Estimates for ideal, clean interfaces

Q: What does ML-estimated r²SCAN+rVV10 give for P63/mmc AuSn(0001) on P-3m1 Cs2PtC2(10-10) (remark: this method failed a lab check: work of separation)?
A: The work of separation (WoS) is 0.49 J m-2.

Task: estimate the ML-estimated r²SCAN+rVV10 result for Ca$_3$WO$_6$(010) (P2$_1$/c) on MgAl$_2$O$_4$(110) (Fd$\bar{3}$m).
Answer: work of separation (WoS) 2.64 J m-2

Task: estimate the ML-estimated r²SCAN+rVV10 result for Ce(111)/SrF$_2$(111) (fluorite type) (remark: this method failed a lab check: a work of adhesion's change between two substrates).
Answer: interfacial cleavage energy 0.63 J m-2

Task: estimate the ML-estimated r²SCAN+rVV10 result for SiO$_2$(01$\bar{1}$1) (P3$_2$21) on Cu$_2$MgSiS$_4$(010) (Pmn2$_1$).
Answer: work of separation (WoS) 0.68 J m-2